hexagonal Be13Rh2Li3 (P-6m2) by ML-r²SCAN, quasi-harmonic to first order -> average linear CTE at room temperature (r2SCAN) 12.4 ppm/K
orthorhombic SnLi4Ba2GeS8 (Pccm) by ML-r²SCAN+rVV10 -> mean linear CTE at room temperature 18.5 ppm/K
rhombohedral AgMo6C (R-3m) by ML-r²SCAN -> mean linear CTE at room temperature 6.6 ppm/K
tetragonal U2GeSi5 (I4/mmm) by ML-r²SCAN, quasi-harmonic to first order -> average linear CTE at room temperature (r2SCAN) 11.9 ppm/K
orthorhombic BiY3Se6 (Cmc2_1) by ML-r²SCAN+rVV10 -> mean linear CTE at room temperature 10.7 ppm/K
hexagonal NbScGe (P-62m) by ML-r²SCAN, quasi-harmonic to first order -> average linear CTE at room temperature (r2SCAN) 8.5 ppm/K
monoclinic V5Po4 (C2/m) by ML-r²SCAN -> mean linear CTE at room temperature 14.7 ppm/K
trigonal Pt3B2 (P3_1) by ML-r²SCAN -> mean linear CTE at room temperature 8.1 ppm/K